Predictions of a model fitted to DFT for real and hypothetical materials (not first-principles results)

ML-r2SCAN gives Y2Pd4PSb3 (P-4m2, no. 115) a plasma frequency of 3.68 eV.

ML-HSE06 with spin–orbit coupling predicts that the Cd0.9375Zn0.0625Te–Cd0.625Zn0.375Te heterointerface on CdTe(110) (remark: this method failed a lab check) has an electron barrier from the first layer into the second of 0.01 eV.

ML-r2SCAN predicts that a dilute Sn solute in V (Fm-3m) has a heat of solution from its element of -0.48 eV.

ML-r2SCAN+rVV10 gives a-Si0.54Zr0.27La0.19O0.87N0.69 (remark: a learned potential made the glass) a Young's modulus of 120 GPa.

ML-r2SCAN gives Hf3Mg4In10GaRh5 (Pm, no. 6) a formation energy of -0.45 eV per atom.

ML-r2SCAN+rVV10 predicts that Th2P2Te (Pnma, no. 62) has a predicted band gap of 0.09 eV.

ML-HSE06 gives BaLa2Cr2TiO9(001) (Cmmm, no. 65) (from the bulk band edges) an ionization potential of 5.02 eV.

ML-r2SCAN+rVV10 with HSE06 band edges predicts that a D022 NbGa3(112)/monoclinic aluminum niobate (001) stack (remark: this method failed a lab check) has an electron barrier of 0.78 eV.

ML-GW (G0W0 from r2SCAN) predicts that RaPr2PdO5 (P-1, no. 2) (remark: 4f levels left out) has a predicted band gap of 3.81 eV.

ML-r2SCAN with HSE06 band edges gives ZrGa2/InAlAs2(110) (remark: this method failed a lab check) an electron barrier of 0.42 eV.

ML-DD-RSH-CAM predicts that an As vacancy in chalcopyrite magnesium germanium arsenide (remark: further charges may be stable) has a transition level above valence band (0/-1) of 0.79 eV.

ML-r2SCAN+rVV10 gives Fm-3m NaCl(100) on Im-3m W(111) (remark: this method failed a lab check) a work of separation of 0.75 J/m².

ML-r2SCAN gives the (001) surface of Ta5GaSb2 (I4/mcm) a work function of 3.90 eV.

ML-r2SCAN+rVV10 with HSE06 band edges gives 1L-WSe2 on a rhodium(111) electrode (remark: this method failed a lab check) an electron barrier of 0.98 eV.

an ML model of the study of adsorption in HSE06 (starting from r2SCAN's structures) gives the (11-20) surface of NbIr3Al2 (P-3m1) an adsorption energy of S by HSE06 of -2.41 eV.

ML-r2SCAN+rVV10 predicts that paired Sc-on-Bi and Bi-on-Sc antisites in BiScAlTe3 (P-3m1, no. 164) (charge: 0) has an energy to exchange two nearby atoms of 1.68 eV.

ML-HSE06 predicts that amorphous Sr52As36Sc12 oxynitride with 10% N (remark: a learned potential made the glass) has a predicted gap with tail states of 4.16 eV.

ML-r2SCAN predicts that Co3NiPt4 (P4mm) has a bulk modulus of 231 GPa.

ML-r2SCAN gives MoVRh6 (P-6m2, no. 187) a predicted band gap of 0.00 eV.

ML-r2SCAN gives Ca2MoSeO8 (P-1, no. 2) an electronic permittivity by r2SCAN of 3.47.

ML-r2SCAN+U gives MgCu2O4 (Cccm, no. 66) a shear modulus of 43.0 GPa.

ML-r2SCAN+rVV10 predicts that SrCa2SnS4(12-2) (P2/m, no. 10) has an ionization potential of 4.27 eV.

ML-HSE06 with spin–orbit coupling gives the Ga0.1875Al0.8125As–Ga0.5In0.5P heterointerface on In0.5Al0.5P(001) (remark: this method failed a lab check) an electron barrier from the first layer into the second of -0.06 eV.

ML-r2SCAN with HSE06 band edges predicts that AuIn2/InGaAs2(110) (remark: this method failed a lab check) has an electron barrier of 0.09 eV.